Machine-learning estimates, not calculations

crystal; theory; remark; result
PdHg(110) on a NaHF2(01-12) substrate; ML-predicted r²SCAN+rVV10; this method failed a lab check: work of separation; interface separation energy 0.25 J m⁻²
R-3m CsICl2(01-12) on P63mc AlN(0001)A; ML-predicted r²SCAN+rVV10; -; interface separation energy 0.42 J m⁻²
La2SiO5(010) on a Nb2O5(001) substrate; ML-predicted r²SCAN+rVV10; -; interface separation energy 1.46 J m⁻²
Im-3m Li(110) on P3221 SiO2(10-10); ML-predicted r²SCAN+rVV10; this method failed a lab check: work of separation; interface separation energy 3.33 J m⁻²
BeTe(110) on a ZnSiAs2(101) substrate; ML-predicted r²SCAN+rVV10; -; interface separation energy 0.57 J m⁻²
IrP3(100) on a rhombohedral CuAlO2(01-12) substrate; ML-predicted r²SCAN+rVV10; -; interface separation energy 0.62 J m⁻²
Pb(001) on a cubic perovskite-structured SrVO3(110) substrate; ML-predicted r²SCAN+rVV10; this method has passed no lab check, and failed one on pairs that react; work of interfacial separation per unit area 0.46 J m⁻²
LaGa2(0001) on a MgBr2(0001) substrate; ML-predicted r²SCAN+rVV10; this method failed a lab check: work of separation; interface separation energy 0.56 J m⁻²
Cu6Sn5(100) on a Nb3Ge(110) substrate; ML-predicted r²SCAN+rVV10; -; interface separation energy 3.53 J m⁻²
CaHBr(001) on a La2Sn2O7(100) substrate; ML-predicted r²SCAN+rVV10; -; interface separation energy 0.5 J m⁻²
NbIr(100) on a ZrTe5(021) substrate; ML-predicted r²SCAN+rVV10; -; interface separation energy 2.61 J m⁻²
Mo3B2(100) on a NiSb(10-11) substrate; ML-predicted r²SCAN+rVV10; -; interface separation energy 3.66 J m⁻²
Mo(110) on a RbI(100) substrate; ML-predicted r²SCAN+rVV10; this method failed a lab check: work of separation; interface separation energy 0.49 J m⁻²
TiRu(110) on a Ta2Se3(10-1) substrate; ML-predicted r²SCAN+rVV10; -; interface separation energy 1.92 J m⁻²
HoMg(100) on a Ca3Ti2O7(100) substrate; ML-predicted r²SCAN+rVV10; this method failed a lab check: work of separation; interface separation energy 2.13 J m⁻²
I4/mcm Nb5Ge3(110) on Fm-3m Rb2TeCl6(110); ML-predicted r²SCAN+rVV10; this method failed a lab check: work of separation; interface separation energy 1.44 J m⁻²
tetragonal BaTiO3(100) on a rhombohedral MoS2(0001) substrate; ML-predicted r²SCAN+rVV10; -; interface separation energy 0.66 J m⁻²
CuPd(110) on an anti-anatase-structured Mo2N(100) substrate; ML-predicted r²SCAN+rVV10; this method has passed no lab check, and failed one on pairs that react; work of interfacial separation per unit area 3.27 J m⁻²
Rb2Se(111) on an AlF3(0001) substrate; ML-predicted r²SCAN+rVV10; -; interface separation energy 0.84 J m⁻²
P42/nmc ZrO2(001) on Pnma Ca2Ge(100); ML-predicted r²SCAN+rVV10; -; interface separation energy 1.31 J m⁻²
Ca(111) on a BiOCl(001) substrate; ML-predicted r²SCAN+rVV10; this method failed a lab check: work of separation; interface separation energy 0.78 J m⁻²
Fm-3m Al(100) on R-3 Pd20Te7(11-20); ML-predicted r²SCAN+rVV10; -; interface separation energy 3.17 J m⁻²
Os(10-11) on a LaNi2(110) substrate; ML-predicted r²SCAN+rVV10; -; interface separation energy 4.32 J m⁻²
Co2Al9(001) on a PtIn2(110) substrate; ML-predicted r²SCAN+rVV10; -; interface separation energy 2.26 J m⁻²